Approximate values: calculated results with some random noise added.

Approximate r2SCAN+rVV10 | I4/mcm Ta2Ni(101) on Pmmn Ag3Sn(100) | ideal work of separation | 3.13 J m-2
Approximate r2SCAN+rVV10 ideal work of separation for In$_6$S$_7$ (001) [P2$_1$/m] on top of MoO$_3$ (100) [Pnma]: 0.1 J m-2.
Approximate r2SCAN+rVV10 ideal work of separation for Ti$_5$Te$_4$ (110) [I4/m] on top of Ga$_2$O$_3$ (01$\bar{1}$2) [R$\bar{3}$c] (remark: this method failed a lab check: work of separation): 0.81 J m-2.
Estimated ideal work of separation for Fd-3m ZnAl2O4(110) on F-43m LiZnN(110) (approximate r2SCAN+rVV10): about 1.50 J m-2.
With the approximate r2SCAN+rVV10 functional, the ideal work of separation for Ir(111) on HfO2(001) (tetragonal zirconia structure) (remark: this method failed a lab check: a work of adhesion's change between two substrates) works out to about 1.64 J m-2.
Question: For P63/mmc MoTe2(0001) on I41/amd YVO4(100), what is the ideal work of separation in approximate r2SCAN+rVV10? Answer: about 0.64 J m-2.
For W (110) bonded to anti-CdI2-structured Nb$_2$C (0001), we find the approximate r2SCAN+rVV10 ideal work of separation to be about 5.7 J m-2.
Modelling MgF$_2$ (100) [P4$_2$/mnm] on top of Cu$_3$NbS$_4$ (110) [P$\bar{4}$3m] with approximate r2SCAN+rVV10, one finds that the ideal work of separation is 0.13 J m-2.
Within the approximate r2SCAN+rVV10 approximation, the ideal work of separation for Cm B4C(010) on Fd-3m Si(111) takes the value about 3.38 J m-2.
The approximate r2SCAN+rVV10 data give the ideal work of separation for Cu(111) on SnO2(100) (rutile structure) (remark: this method failed a lab check: a work of adhesion's change between two substrates) as about 1.6 J m-2.
Result for P63/mmc MoS2(0001) on P63/mmc GaSe(0001), approximate r2SCAN+rVV10 level, ideal work of separation: about 0.2 J m-2.
For Sn$_2$S$_3$ (001) [Pnma] on top of GeSb$_2$Te$_4$ (0001) [R$\bar{3}$m], the ideal work of separation at the approximate r2SCAN+rVV10 level of theory is 0.0 J m-2.
In the approximate r2SCAN+rVV10 description of YSb (100) [Fm$\bar{3}$m] on top of Cu$_3$Sn (021) [Pmmn], the ideal work of separation is about 1.41 J m-2.
With approximate r2SCAN+rVV10, the ideal work of separation for RbHoSe$_2$ (0001) [R$\bar{3}$m] on top of ZrO$_2$ (101) [P4$_2$/nmc] is 0.06 J m-2.
Q: What is the approximate r2SCAN+rVV10 ideal work of separation for Ir(111) on WO2(100) (tugarinovite structure) (remark: this method failed its lab check)? A: about 1.9 J m-2.
In approximate r2SCAN+rVV10, the ideal work of separation associated with Bi$_3$Se$_4$ (0001) [R$\bar{3}$m] on top of KAgO (211) [I4/mmm] (remark: this method failed a lab check: work of separation) is about 0.10 J m-2.
